ML estimates for materials that may not exist:

According to ML-r²SCAN+rVV10, Sb4ZnTe7 in P-4 has a conduction-band effective mass of 0.25 m_e.
According to ML-r²SCAN+U, triclinic TiMn₂CrW₂O₁₀ in P1 has a conduction-band effective mass of 5 m_e.
According to ML-r²SCAN, hexagonal RaGe₄O₉ in P6̄c2 has a conduction-band effective mass of 0.4 m_e.
According to ML-r²SCAN+rVV10, monoclinic Cs₆In₅Sb₈As₂ in Cc has a conduction-band effective mass of 1.8 m_e.
According to ML-r²SCAN+U, triclinic V₇Sb₃O₂₄ in P1 has a conduction-band effective mass of 7 m_e.
At the ML-r²SCAN+U level, triclinic Sr₂FeAl₂HSi₄BO₁₆ in P1̄ shows a conduction-band effective mass of 23 m_e.
At the ML-r²SCAN level, rhombohedral Cu₂VSbO₆ in R3 shows a conduction-band effective mass of 1.6 m_e.
At the ML-r²SCAN level, rhombohedral Sc₃FeSe₆ in R3̄ shows a conduction-band effective mass of 4 m_e.
According to ML-r²SCAN, orthorhombic Ba₃Lu₂Hf₃F₂₄ in Cmme has a conduction-band effective mass of 9 m_e.
According to ML-r²SCAN+U, trigonal AcCuIrO₆ in P312 has a conduction-band effective mass of 4 m_e.
According to ML-r²SCAN+rVV10, monoclinic Rb₃CsCe₂S₆ in C2/m has a conduction-band effective mass of 43 m_e.
According to ML-r²SCAN, orthorhombic BaAl₄O₇ in Pmn2₁ has a conduction-band effective mass of 0.4 m_e.
At the ML-r²SCAN+rVV10 level, monoclinic Rb₄Pu₂Sn₂Se₇S in P2₁ shows a conduction-band effective mass of 18 m_e.
At the ML-r²SCAN level, monoclinic CuScTe₂ in C2/m shows a conduction-band effective mass of 0.6 m_e.
According to ML-r²SCAN+rVV10, rhombohedral Mg₂PdGeO₆ in R3 has a conduction-band effective mass of 2.0 m_e.
At the ML-HSE06 with spin-orbit coupling where it matters, over all directions level, rhombohedral La₂NiSiO₆ in R3̄ shows a conduction-band effective mass of 2.6 m_e.